Machine-learning estimates, not calculations

[ML-estimated HSE06] monoclinic HfO2, interstitial Be next to one W atom in place of a host Hf atom: charge-conserving binding energy for W_Hf(0) + Be_i(0) → W_Hf–Be_i(0) = 0.47 eV
[ML-estimated HSE06] α-quartz SiO2 in P3221, F at a site normally held by O in the first coordination shell of an interstitial Be atom: pair binding energy (F_O(-1) + Be_i(0) → F_O–Be_i(-1)) = 0.7 eV
[ML-HSE06] beta-Si3N4, N_i defect with Sn occupying one Si site as its nearest neighbour: binding energy of the complex formed via Sn_Si(0) + N_i(-1) → Sn_Si–N_i(-1) = 0.14 eV